Estimates for ideal, clean interfaces

Task: estimate the ML-r2SCAN+rVV10 result for the cubic BaF2(110)/rhombohedral KHoS2(10-14) interface.
Answer: work of separation 0.67 J/m2

Task: estimate the ML-r2SCAN+rVV10 result for F-43m InAs(100) on Pm-3m CsCl(100).
Answer: work of separation 0.89 J/m2

Q: What does ML-r2SCAN+rVV10 give for the hexagonal PdTe(10-10)/cubic TiN(100) interface?
A: The work of separation is 0.9 J/m2.

Task: estimate the ML-r2SCAN+rVV10 result for the hexagonal Nb4AlC3(0001)/rhombohedral CrBr3(0001) interface (remark: this method failed a lab check: work of separation).
Answer: work of separation 0.74 J/m2

Task: estimate the ML-r2SCAN+rVV10 result for the cubic Nb(110)/tetragonal NbGa3(101) interface.
Answer: work of separation 3.67 J/m2

Task: estimate the ML-r2SCAN+rVV10 result for the hexagonal Ti(0001)/tetragonal AgAuF4(112) interface (remark: this method failed a lab check: work of separation).
Answer: work of separation 6.93 J/m2

Q: What does ML-r2SCAN+rVV10 give for the K(110)/CoSi(001) interface (remark: this method has passed no lab check, and failed one on pairs that react)?
A: The work of separation is 1.27 J/m2.

Task: estimate the ML-r2SCAN+rVV10 result for Fd-3m CoAl2O4(100) on Pa-3 RuSe2(100).
Answer: work of separation 1.66 J/m2

Task: estimate the ML-r2SCAN+rVV10 result for the tetragonal SrO2(001)/rhombohedral InF3(10-14) interface.
Answer: work of separation 0.82 J/m2

Q: What does ML-r2SCAN+rVV10 give for the cubic Pd(100)/cubic FeCo(110) interface?
A: The work of separation is 4.19 J/m2.

Q: What does ML-r2SCAN+rVV10 give for the cubic HfO2(110)/cubic MgRh2O4(110) interface?
A: The work of separation is 2.44 J/m2.

Task: estimate the ML-r2SCAN+rVV10 result for Im-3m V(100) on P42/mnm Ti2N(110).
Answer: work of separation 4.47 J/m2